Neural-network predictions for materials that may not exist (not first-principles results)

ML-DFT-r2SCAN run on amorphous SiO2/HfO2 with an oxide layer of 50% Li and 50% Sn, at 3.6×10¹⁴ cations/cm² (remark: a learned potential made the glass; this method failed a lab check; the HfO2 is largely crystalline) finished: ΔV_th = -0.470 V
ML-DFT-r2SCAN run on a-SiO₂/a-HfO₂ interface with Ac–Lu oxide interlayer (cation ratio 50:50, total cation dose 3.6×10¹⁴ cm⁻²) (remark: a learned potential made the glass; this method failed a lab check; the HfO2 is largely crystalline) finished: ΔV_th = -0.428 V
ML-DFT-r2SCAN run on amorphous SiO2/HfO2 with an oxide layer of 75% Sr and 25% Ta (remark: a learned potential made the glass; this method failed a lab check; the HfO2 is largely crystalline) finished: ΔV_th = -0.932 V
ML-DFT-r2SCAN run on SiO₂/HfO₂ (amorphous, oxide dipole layer with Ca/Ga = 50/50) (remark: a learned potential made the glass; this method failed a lab check; the HfO2 is largely crystalline) finished: ΔV_th = -0.456 V
ML-DFT-r2SCAN run on amorphous SiO2/HfO2 with an oxide layer of 50% Ag and 50% W (remark: a learned potential made the glass; this method failed a lab check; the HfO2 is largely crystalline) finished: ΔV_th = -0.679 V
ML-DFT-r2SCAN run on amorphous SiO2/HfO2 with an oxide layer of 75% Y and 25% Mg (remark: a learned potential made the glass; this method failed a lab check; the HfO2 is largely crystalline) finished: ΔV_th = -0.390 V
ML-DFT-r2SCAN run on a-SiO₂/GeO_x/a-HfO₂ (10.9×10¹⁴ Ge atoms/cm² in the interlayer) (remark: a learned potential made the glass; this method failed a lab check; the HfO2 is largely crystalline) finished: ΔV_th = -0.060 V
ML-DFT-r2SCAN run on SiO₂/HfO₂ (amorphous, oxide dipole layer with Al/Hg = 50/50) (remark: a learned potential made the glass; this method failed a lab check; the HfO2 is largely crystalline) finished: ΔV_th = -0.457 V
ML-DFT-r2SCAN run on SiO₂/HfO₂ (amorphous, oxide dipole layer with Ca/Tm = 75/25) (remark: a learned potential made the glass; this method failed a lab check; the HfO2 is largely crystalline) finished: ΔV_th = -0.739 V
ML-DFT-r2SCAN run on SiO₂/HfO₂ (amorphous, oxide dipole layer with Tm/Mo = 75/25) (remark: a learned potential made the glass; this method failed a lab check; the HfO2 is largely crystalline) finished: ΔV_th = -0.172 V
ML-DFT-r2SCAN run on SiO₂/HfO₂ (amorphous, oxide dipole layer with Lu/Bi = 75/25) (remark: a learned potential made the glass; this method failed a lab check; the HfO2 is largely crystalline) finished: ΔV_th = -0.414 V
ML-DFT-r2SCAN run on SiO₂/HfO₂ (amorphous, oxide dipole layer with Dy/Sn = 75/25) (remark: a learned potential made the glass; this method failed a lab check; the HfO2 is largely crystalline) finished: ΔV_th = -0.311 V
ML-DFT-r2SCAN run on a-SiO₂/MoO_x/a-HfO₂ (10.9×10¹⁴ Mo atoms/cm² in the interlayer) (remark: a learned potential made the glass; this method failed a lab check; the HfO2 is largely crystalline) finished: ΔV_th = -0.245 V
ML-DFT-r2SCAN run on amorphous SiO2/HfO2 with an oxide layer of 75% Ti and 25% Pa (remark: a learned potential made the glass; this method failed a lab check; the HfO2 is largely crystalline) finished: ΔV_th = -0.118 V
ML-DFT-r2SCAN run on amorphous SiO2/HfO2 with an oxide layer of 75% Sr and 25% Ag (remark: a learned potential made the glass; this method failed a lab check; the HfO2 is largely crystalline) finished: ΔV_th = -1.247 V
ML-DFT-r2SCAN run on SiO₂/HfO₂ (amorphous, oxide dipole layer with Dy/Lu = 75/25) (remark: a learned potential made the glass; this method failed a lab check; the HfO2 is largely crystalline) finished: ΔV_th = -0.346 V
ML-DFT-r2SCAN run on a-SiO₂/GaO_x/a-HfO₂ (3.6×10¹⁴ Ga atoms/cm² in the interlayer) (remark: a learned potential made the glass; this method failed a lab check; the HfO2 is largely crystalline) finished: ΔV_th = 0.134 V
ML-DFT-r2SCAN run on SiO₂/HfO₂ (amorphous, oxide dipole layer with Po/Ra = 50/50) (remark: a learned potential made the glass; this method failed a lab check; the HfO2 is largely crystalline) finished: ΔV_th = -1.317 V
ML-DFT-r2SCAN run on SiO₂/HfO₂ (amorphous, oxide dipole layer with Eu/Ge = 75/25) (remark: a learned potential made the glass; this method failed a lab check; the HfO2 is largely crystalline) finished: ΔV_th = -0.363 V
ML-DFT-r2SCAN run on SiO₂/HfO₂ (amorphous, oxide dipole layer with Ra/Ta = 75/25) (remark: a learned potential made the glass; this method failed a lab check; the HfO2 is largely crystalline) finished: ΔV_th = -0.950 V
ML-DFT-r2SCAN run on SiO₂/HfO₂ (amorphous, oxide dipole layer with Nd/C = 75/25) (remark: a learned potential made the glass; this method failed a lab check; the HfO2 is largely crystalline) finished: ΔV_th = -0.532 V
ML-DFT-r2SCAN run on SiO₂/HfO₂ (amorphous, oxide dipole layer with Ta/Rb = 75/25) (remark: a learned potential made the glass; this method failed a lab check; the HfO2 is largely crystalline) finished: ΔV_th = -0.809 V
ML-DFT-r2SCAN run on SiO₂/HfO₂ (amorphous, oxide dipole layer with Zr/V = 75/25) (remark: a learned potential made the glass; this method failed a lab check; the HfO2 is largely crystalline) finished: ΔV_th = -0.144 V
ML-DFT-r2SCAN run on SiO₂/HfO₂ (amorphous, oxide dipole layer with P/Sn = 75/25) (remark: a learned potential made the glass; this method failed a lab check; the HfO2 is largely crystalline) finished: ΔV_th = -0.425 V
ML-DFT-r2SCAN run on SiO₂/HfO₂ (amorphous, oxide dipole layer with C/P = 50/50) (remark: a learned potential made the glass; this method failed a lab check; the HfO2 is largely crystalline) finished: ΔV_th = -0.577 V
ML-DFT-r2SCAN run on amorphous SiO2/HfO2 with an oxide layer of 75% Ta and 25% Dy (remark: a learned potential made the glass; this method failed a lab check; the HfO2 is largely crystalline) finished: ΔV_th = -0.148 V
ML-DFT-r2SCAN run on SiO₂/HfO₂ (amorphous, oxide dipole layer with Sm/Ta = 75/25) (remark: a learned potential made the glass; this method failed a lab check; the HfO2 is largely crystalline) finished: ΔV_th = -0.357 V
ML-DFT-r2SCAN run on SiO₂/HfO₂ (amorphous, oxide dipole layer with Al/Pa = 75/25) (remark: a learned potential made the glass; this method failed a lab check; the HfO2 is largely crystalline) finished: ΔV_th = 0.114 V
ML-DFT-r2SCAN run on SiO₂/HfO₂ (amorphous, oxide dipole layer with Mg/V = 75/25) (remark: a learned potential made the glass; this method failed a lab check; the HfO2 is largely crystalline) finished: ΔV_th = -0.272 V
ML-DFT-r2SCAN run on SiO₂/HfO₂ (amorphous, oxide dipole layer with Ce/W = 75/25) (remark: a learned potential made the glass; this method failed a lab check; the HfO2 is largely crystalline) finished: ΔV_th = -0.487 V
ML-DFT-r2SCAN run on amorphous SiO2/HfO2 with an oxide layer of 50% In and 50% P (remark: a learned potential made the glass; this method failed a lab check; the HfO2 is largely crystalline) finished: ΔV_th = -0.257 V
ML-DFT-r2SCAN run on SiO₂/HfO₂ (amorphous, oxide dipole layer with Dy/Y = 75/25) (remark: a learned potential made the glass; this method failed a lab check; the HfO2 is largely crystalline) finished: ΔV_th = -0.388 V